Neural-network predictions:

At the ML-r2SCAN level, Cu2As on Cd2SeTe(110) shows an interface energy of 0.45 J/m².
According to ML-r²SCAN+rVV10, monoclinic NaInBr$_{4}$(001) surface (P2$_{1}$/c) (from the bulk band edges) has an ionization potential of 7.53 eV.
At the ML-r2SCAN level, hexagonal Ti$_{4}$InGeC$_{2}$ (P-6m2) shows a shear modulus of 110 GPa.
At the ML-r2SCAN level, the (011) surface of Cs4BiSb3 (P21) shows an ionization potential of 2.35 eV.
According to ML-r2SCAN, tetragonal Ca$_{2}$Ir$_{4}$GaP$_{3}$ (P-4m2) has a formation energy of -0.90 eV per atom.
According to ML-r²SCAN+rVV10, Rh(111) on Al-ended Ti2AlN(0001) (211 MAX structure) (remark: this method failed a lab check) has a work of separation of 5.07 J/m².
At the ML-HSE06 level, monoclinic AgPb$_{2}$MnI$_{8}$ (P2/m) shows a predicted band gap of 0.00 eV.
At the ML-r2SCAN level, a-Al$_{2}$O$_{3}$ with an InNi metal gate, with 7 interfacial O atoms per nm² (remark: a learned potential made the glass; this method failed a lab check) shows an effective work function of 5.19 eV.